Estimated by a model fitted to DFT

The Cu_Al-F_i pair in zinc-blende AlAs [F-43m] was studied in ML-estimated HSE06, where its energy gain upon Cu_Al(-1) + F_i(-1) → Cu_Al–F_i(-2) equals -0.11 eV.
Within ML-estimated HSE06, substitutional Lu on the Ga site adjacent to a single C atom replacing O in β-Ga2O3 (remark: shallow levels aren't counted) is found to have a CBM-referenced depth of ε(+3/+2) of 1.92 eV.
A complex of nitrogen on the oxygen site and a W_Zr substitution in monoclinic ZrO2 was studied in estimated HSE06 (remark: shallow levels aren't counted), where its location of ε(+6/+4) above the valence band edge equals 1.09 eV.
W(i)(+2) in GaP [F-43m] (zinc-blende) was studied in surrogate HSE06, where its energy barrier for diffusion (excluding formation) equals 1.56 eV.